Learned estimates of DFT results for known or invented materials (not calculations).

formula, space group, system, functional, result
SrTi4As6O24, R-3, "(10-11) surface, from the bulk band edges", ML-HSE06 hybrid DFT, electron affinity χ 4.3 eV
Zn6Au6Zr, Immm, -, ML-r2SCAN meta-GGA, smallest principal value of unscreened ħω_p 3.9 eV
lanthanum chloride, Cmcm, -, ML-r2SCAN with spin–orbit coupling, spin-orbit-induced spin splitting in the conduction band 0 meV
FeZn3V3Ti3Zr2, P-42_1m, -, ML-r2SCAN meta-GGA, imaginary dielectric function ε2 (interband only) at 0.5 eV 74